ML-HSE06 + SOC gives In<sub>0.3125</sub>Al<sub>0.6875</sub>P<sub>0.875</sub>Sb<sub>0.125</sub>/In<sub>0.0625</sub>Al<sub>0.9375</sub>As<sub>0.9375</sub>Sb<sub>0.0625</sub> (substrate: GaAs(001)) (remark: this method failed a lab check) a VBO (In<sub>0.3125</sub>Al<sub>0.6875</sub>P<sub>0.875</sub>Sb<sub>0.125</sub> − In<sub>0.0625</sub>Al<sub>0.9375</sub>As<sub>0.9375</sub>Sb<sub>0.0625</sub>) of -0.1 eV.

an ML model of the study of adsorption in HSE06 (starting from r2SCAN's structures) gives the (100) surface of CaCu3Ru4Se12 [Im-3] a CO adsorption energy (HSE06) of -1.5 eV.

ML-r2SCAN meta-GGA predicts that monoclinic AgTiMg<sub>15</sub>B<sub>7</sub> [Cm, no. 8] has a shear modulus G of 41 GPa.

ML-r2SCAN with HSE06 band edges predicts that Rh2Si on α-Ga2O3(0001) (remark: this method failed a lab check) has an n-SBH of 1.0 eV.

ML-r2SCAN meta-GGA predicts that glassy Si<sub>0.65</sub>Sr<sub>0.26</sub>Sc<sub>0.09</sub>O<sub>0.96</sub>N<sub>0.49</sub> (remark: a learned potential made the glass) has a DC dielectric constant of 9.

ML-r2SCAN+rVV10 predicts that the orthorhombic GaSmS<sub>3</sub>(110) surface [Pnma, no. 62] (from the bulk band edges) (remark: 4f levels left out) has a valence band maximum below the vacuum level of 6.3 eV.

ML-r2SCAN meta-GGA gives a dilute Al solute in Zr [P63/mmc] a solution energy E<sub>sol</sub> (elemental solute reference) of -0.8 eV.

ML-r2SCAN meta-GGA predicts that the hexagonal Ni<sub>3</sub>S<sub>4</sub>(10-12) surface [P6<sub>3</sub>/m, no. 176] has an electron work function of 5.6 eV.

ML-r2SCAN meta-GGA gives RbNa2PO4 [P21/m] an E<sub>f</sub> of -2.4 eV per atom.

ML-r2SCAN+rVV10 gives Ta (100) on top of Fe (100), coincidence cell 4 (remark: this method failed a lab check) an interfacial work of separation of 4.9 J/m2.

ML-r2SCAN+rVV10 predicts that Mg5Mn4GePRu5 [R-3m] has a compression modulus of 128 GPa.

ML-r2SCAN+rVV10 gives orthorhombic In<sub>3</sub>AsSe<sub>3</sub> [Pmn2<sub>1</sub>, no. 31] (at T = 300 K) a lattice thermal conductivity without isotope scattering of 2.3 W/m·K.

ML-r2SCAN+rVV10 gives Pd (100) on top of Pd<sub>7</sub>Se<sub>2</sub> (10-1) (remark: this method failed a lab check) an interfacial work of separation of 3.0 J/m2.

ML-r2SCAN+rVV10 gives the (102) surface of NaHg6Zn [I-42m] a surface formation energy of 0.5 J/m2.

ML-HSE06 + SOC predicts that Zn<sub>0.8125</sub>Cd<sub>0.1875</sub>Se/Si<sub>0.96875</sub>Sn<sub>0.03125</sub> (substrate: Ge(001)) (remark: this method failed a lab check) has a CBO (Si<sub>0.96875</sub>Sn<sub>0.03125</sub> − Zn<sub>0.8125</sub>Cd<sub>0.1875</sub>Se) of -0.4 eV.

ML-r2SCAN meta-GGA gives orthorhombic Ca<sub>2</sub>SiO<sub>4</sub> [Pbam, no. 55] a hole effective mass m<sub>p</sub>* of 2.0 mₑ.

ML-r2SCAN meta-GGA predicts that orthorhombic ZnY<sub>4</sub>Ge<sub>3</sub> [Pmm2, no. 25] has an estimated energy band gap of 0.0 eV.

ML-r2SCAN meta-GGA predicts that a-Ca<sub>77</sub>Ti<sub>15</sub>Zr<sub>8</sub> (at.%) (remark: a learned potential made the glass) has a formation energy relative to the pure elements of 0.2 eV per atom.

ML-r2SCAN meta-GGA predicts that orthorhombic IrYbO<sub>3</sub> [Cmcm, no. 63] has a shear modulus G of 85 GPa.

ML-r2SCAN meta-GGA predicts that orthorhombic AlAuPt<sub>2</sub> [Pmma, no. 51] has a compression modulus of 197 GPa.

ML-r2SCAN+rVV10 with HSE06 band edges gives InTaO<sub>4</sub> (010) covered by Rh (111) an n-SBH of 2.0 eV.

ML-r2SCAN with HSE06 band edges gives a carbon self-interstitial (C<sub>i</sub>) in monoclinic C<sub>11</sub>H<sub>9</sub>NO<sub>4</sub> [P2<sub>1</sub>, no. 4] (remark: further charges may be stable) an acceptor level (-/0) above E<sub>v</sub> of 2.8 eV.

ML-r2SCAN meta-GGA gives the hexagonal Ru<sub>2</sub>Mg<sub>7</sub>O<sub>9</sub>(11-20) surface [P6<sub>3</sub>mc, no. 186] a valence band maximum below the vacuum level of 3.4 eV.

ML-r2SCAN+rVV10 gives the tetragonal ScMnSb(001) surface [P4/nmm, no. 129] an electron work function of 3.2 eV.

ML-r2SCAN+rVV10 gives orthorhombic AlCd<sub>2</sub>AgS<sub>4</sub> [Cmmm, no. 65] an estimated energy band gap of 0.4 eV.

ML-r2SCAN+U+rVV10 gives CaHf2MgCl12 [P-31c] an E<sub>f</sub> of -2.2 eV per atom.

ML-r2SCAN+rVV10 predicts that CaZn<sub>2</sub>P<sub>2</sub> (0001) on top of MoO<sub>3</sub> (100) (remark: this method failed a lab check) has an interfacial work of separation of 0.5 J/m2.

ML-r2SCAN+rVV10 with HSE06 band edges predicts that a ZrPtGe (100) contact to BiOF (001) (remark: this method failed a lab check) has an n-SBH of 0.5 eV.

ML-r2SCAN meta-GGA predicts that the orthorhombic IrAgZnCa(130) surface [Immm, no. 71] has a surface formation energy of 1.0 J/m2.

ML-HSE06 hybrid DFT gives hexagonal CaNaAs [P-62m, no. 189] a shear modulus G of 32 GPa.

ML-r2SCAN+rVV10 gives orthorhombic CaO<sub>2</sub> [Pnnm, no. 58] a hole effective mass m<sub>p</sub>* of 2.4 mₑ.

ML-r2SCAN meta-GGA gives monoclinic BiSb<sub>4</sub>Te<sub>2</sub> [C2/m, no. 12] a shear modulus G of 12 GPa.